Estimated by a model fitted to DFT

Hf substituting Si and migrating via a Si vacancy in the 0 charge state in 3C-SiC was studied in ML-predicted HSE06, where its hopping barrier for long-range diffusion equals 5.71 eV.